Approximate values: calculated results with some random noise added.

Based on approximate HSE, the E$_{bind}$ (> 0 is attractive) for N$_{O}$′ + H$_{i}^{•}$ → (N$_{O}$–H$_{i}$)$^{×}$ for the N$_{O}$–H$_{i}$ complex in sinoite (Si$_2$N$_2$O) is estimated at about 2.7 eV.
The value we adopt for the approximate HSE metastable donor level (+1/0) below E$_c$ of the F$_{O}$–H$_{i}$ complex in hafnon (HfSiO$_4$) is about 5.14 eV.
The predicted relative energy (Si site in the 3rd Si atomic layer vs. main interface site) for a substitutional S impurity (Ge or Si site) at the Ge-on-Si(111) interface (1.95×10¹⁴ per cm²), using approximate r²SCAN, is about 0.08 eV.
For the interstitial energy in the In$_{0.5}$Ga$_{0.5}$P interior with respect to the main interface site for In$_{0.5}$Al$_{0.5}$P on In$_{0.5}$Ga$_{0.5}$P(001) with F incorporated interstitially at the interface (1.55×10¹⁴ per cm²), the approximate HSE value is 0.69 eV.
Density functional theory with approximate r²SCAN puts the energy to move the dopant from the main interface site to the Ge site in the third atomic layer of Si$_{0.75}$Ge$_{0.25}$ for Al substituting for Ge or Si at the Si/Si$_{0.75}$Ge$_{0.25}$(001) interface (1.66×10¹⁴ per cm²) (remark: the alloy is an ordered stand-in) at about 0.07 eV.
Question: For Bi_Si at the GaP/Si(001) heterointerface (1.69×10¹⁴ per cm²), what is the site energy when replacing a host atom in the second silicon atomic layer, with the main interface site taken as zero in approximate HSE? Answer: about 0.00 eV.
Approximate HSE puts the transition level (0/-2) above E$_v$ for the N$_{As}$–N$_{As}$ complex in cubic GaAs (remark: at or just beyond a band edge in HSE06) at about 1.8 eV.
In approximate HSE, the transition level (-1/-3) below E$_c$ associated with the Ga$_{Al}$–Si$_{Al}$ complex in α-Al$_2$O$_3$ (remark: some electrons of Ga_Al–Si_Al(-3) may be the host's own) is about 0.97 eV.
For a system consisting of In$_{0.5}$Ga$_{0.5}$P on GaAs(001) with H incorporated interstitially at the interface (1.56×10¹⁴ per cm²), the approximate r²SCAN interstitial energy in the GaAs interior with respect to the main interface site is 0.20 eV.
